{"formula": "Hf₂Ni/Si(111) interface, with segregated In", "xc": "ML-r2SCAN with HSE06 band edges", "remark": "this method failed a lab check", "Schottky barrier Φn [eV]": 0.44}
{"formula": "NbRh on Cd2SeTe(001)", "xc": "ML-r2SCAN with HSE06 band edges", "remark": "this method failed a lab check", "Schottky barrier Φn [eV]": 0.10}
{"formula": "TaRh3 on Ge(001)", "xc": "ML-r2SCAN with HSE06 band edges", "remark": "this method failed a lab check", "Schottky barrier Φn [eV]": 0.59}
{"formula": "Pd₂As/Si(110) interface, with segregated Sb", "xc": "ML-r2SCAN with HSE06 band edges", "remark": "this method failed a lab check", "Schottky barrier Φn [eV]": 0.48}
{"formula": "HfCo/AlGaN₂(000-1) interface", "xc": "ML-r2SCAN with HSE06 band edges", "remark": "this method failed a lab check", "Schottky barrier Φn [eV]": 1.50}
{"formula": "LaRh₃/InAlP₂(001) interface", "xc": "ML-r2SCAN with HSE06 band edges", "remark": "this method failed a lab check", "Schottky barrier Φn [eV]": 0.97}
{"formula": "Mg₅Ga₂/GaN(10-10) interface", "xc": "ML-r2SCAN with HSE06 band edges", "remark": "this method failed a lab check", "Schottky barrier Φn [eV]": 1.13}
{"formula": "ScIr/AlAs(110) interface", "xc": "ML-r2SCAN with HSE06 band edges", "remark": "this method failed a lab check", "Schottky barrier Φn [eV]": 0.73}
{"formula": "MoB on GaN(10-10)", "xc": "ML-r2SCAN with HSE06 band edges", "remark": "this method failed a lab check", "Schottky barrier Φn [eV]": 0.93}
{"formula": "ScIr/β-Ga₂O₃(100) interface", "xc": "ML-r2SCAN with HSE06 band edges", "remark": "this method failed a lab check", "Schottky barrier Φn [eV]": 0.08}
{"formula": "WB₂/3C-SiC(001) interface", "xc": "ML-r2SCAN with HSE06 band edges", "remark": "this method failed a lab check", "Schottky barrier Φn [eV]": 0.58}
{"formula": "Hf₃Ge₂/Si(110) interface", "xc": "ML-r2SCAN with HSE06 band edges", "remark": "this method failed a lab check", "Schottky barrier Φn [eV]": 0.35}
{"formula": "ScNiSi/AlGaAs₂(001) interface", "xc": "ML-r2SCAN with HSE06 band edges", "remark": "this method failed a lab check", "Schottky barrier Φn [eV]": 0.72}
{"formula": "LaOs₂/InGaP₂(001) interface", "xc": "ML-r2SCAN with HSE06 band edges", "remark": "this method failed a lab check", "Schottky barrier Φn [eV]": 0.53}
{"formula": "Pt₃Pb/ZnS(001) interface", "xc": "ML-r2SCAN with HSE06 band edges", "remark": "this method failed a lab check", "Schottky barrier Φn [eV]": 1.74}
{"formula": "NiB/4H-SiC(0001) interface", "xc": "ML-r2SCAN with HSE06 band edges", "remark": "this method failed a lab check", "Schottky barrier Φn [eV]": 1.73}
{"formula": "Pd₃Sn/O-terminated diamond(001) interface", "xc": "ML-r2SCAN with HSE06 band edges", "remark": "this method failed a lab check", "Schottky barrier Φn [eV]": 2.77}
{"formula": "NbB/AlGaAs₂(001) interface", "xc": "ML-r2SCAN with HSE06 band edges", "remark": "this method failed a lab check", "Schottky barrier Φn [eV]": 0.92}
{"formula": "YIr/ZnO(000-1) interface", "xc": "ML-r2SCAN with HSE06 band edges", "remark": "this method failed a lab check", "Schottky barrier Φn [eV]": 0.05}
{"formula": "CaPb₃/AlN(0001) interface", "xc": "ML-r2SCAN with HSE06 band edges", "remark": "this method failed a lab check", "Schottky barrier Φn [eV]": 2.27}
{"formula": "Ti₃Pt₅/ZnO(0001) interface", "xc": "ML-r2SCAN with HSE06 band edges", "remark": "this method failed a lab check", "Schottky barrier Φn [eV]": -0.74}
{"formula": "ZrCu₅/SiGe(110) interface", "xc": "ML-r2SCAN with HSE06 band edges", "remark": "this method failed a lab check", "Schottky barrier Φn [eV]": 0.53}
{"formula": "Hf₂Si/O-terminated diamond(001) interface", "xc": "ML-r2SCAN with HSE06 band edges", "remark": "this method failed a lab check", "Schottky barrier Φn [eV]": 2.88}
{"formula": "CoSi₂/ZnO(10-10) interface", "xc": "ML-r2SCAN with HSE06 band edges", "remark": "this method failed a lab check", "Schottky barrier Φn [eV]": -0.15}
{"formula": "Sc₅Si₃/O-terminated diamond(111) interface", "xc": "ML-r2SCAN with HSE06 band edges", "remark": "this method failed a lab check", "Schottky barrier Φn [eV]": 3.57}
{"formula": "TiCu₂Al/Ge(001) interface", "xc": "ML-r2SCAN with HSE06 band edges", "remark": "this method failed a lab check", "Schottky barrier Φn [eV]": 0.37}
{"formula": "Ni4B3 on GaN(000-1)", "xc": "ML-r2SCAN with HSE06 band edges", "remark": "this method failed a lab check", "Schottky barrier Φn [eV]": 0.44}
{"formula": "Hf₅Ge₃/GaN(0001) interface", "xc": "ML-r2SCAN with HSE06 band edges", "remark": "this method failed a lab check", "Schottky barrier Φn [eV]": 0.42}
{"formula": "Ag3Sb on Ge(111)", "xc": "ML-r2SCAN with HSE06 band edges", "remark": "this method failed a lab check", "Schottky barrier Φn [eV]": 0.64}
{"formula": "ScPd3 on InGaP2(001)", "xc": "ML-r2SCAN with HSE06 band edges", "remark": "this method failed a lab check", "Schottky barrier Φn [eV]": 0.71}
{"formula": "ScIn₃/AlGaN₂(10-10) interface", "xc": "ML-r2SCAN with HSE06 band edges", "remark": "this method failed a lab check", "Schottky barrier Φn [eV]": 1.44}
{"formula": "Zr5Te4 on 6H-SiC(000-1)", "xc": "ML-r2SCAN with HSE06 band edges", "remark": "this method failed a lab check", "Schottky barrier Φn [eV]": 1.10}